Estimates, from a fitted model

compound | ML-estimated band gap [electron-volts]
Sr3Fe2B26, 1.07
SnO1.51Te0.49, 1.69
Si(SeO3)2, 5.75
Mg0.8Mn0.2Se, 3.34
Hg2Ge3Br (C2/c), 1.09
H8AuC2SCl4O, 3.03
Cd3Se2I2, 2.40
Ga4Ag2S7, 2.91
NdAgS2, 2.15
BiI0.19Br0.81, 0.25
Sb2S1.06O1.94, 2.40
CeOSbS1.4Se0.6 (P4/nmm), 0.74
Be3.9H2Si2Cd0.1O9, 7.54
Tm8Zn3O15, 4.87
Cs3Sb1.1Bi0.9Br9, 2.39
YMg2Bi2, 0.18